Estimates, from a fitted model

Each compound, then its ML-estimated electrical resistivity [microhm-centimetres]
FeSiPd: 129
Ca0.8Eu0.2: 24.2
YV2Ge2: 81
Zr3Fe4Si6: 172
Sb4Pd3: 41.0
HgFe0.2Cu1.8Sb: 53
K2.2Eu1.8In3Ge4: 236
GaPd0.75SnPt0.25: 22.9
Ta2InC: 31.0
Ti6GdSiO4: 138
Ta(AgTe)2: 170
WZrTaPrSi4: 96
Sr3V2MoO9: 80
V3PN: 62
LaCuAsO: 343
CeNiGa3.71Zn0.29: 45.0